Surrogate-model predictions

estimated HSE06 run on θ-Al2O3, complex of an extra H atom between lattice sites and a single As atom replacing O at nearest-neighbour separation finished: binding energy of the pair in charge state -2 = -0.31 eV